Within ML-r²SCAN+rVV10, a Pt(001) coating on ZnO(10−10) (remark: this method failed a lab check) is found to have a separation work of 1.93 J/m2.
Pb(001) on Mo-ended MoC(0001) (tungsten carbide structure) was studied in ML-r²SCAN+rVV10 (remark: this method failed a lab check), where its separation work equals 2.28 J/m2.